Calculated results with some random noise added

When Zr on Hf's site next to interstitial Cu in monoclinic HfO2 is calculated with approximate HSE06, the energy gain upon Zr_Hf(0) + Cu_i(+1) → Zr_Hf–Cu_i(+1) is -0.53 eV.